At the ML-DFT-PBEsol level, ZrGaNi [P6₃/mmc] shows an estimated bandgap energy of 0.00 eV.
At the ML-r2SCAN+rVV10 level, Rb₃LiF₄ [R-3c] shows an estimated bandgap energy of 6.50 eV.
At the ML-r2SCAN+rVV10 level, a film of Rh (001) on Sr-terminated SrHfO₃ (010) (remark: this method failed a lab check) shows a work of separation W_sep of 1.34 J/m².
According to ML-DFT (r2SCAN), the (021) surface of RbLiP2O6 [C2/c] has a specific surface energy of 0.39 J/m².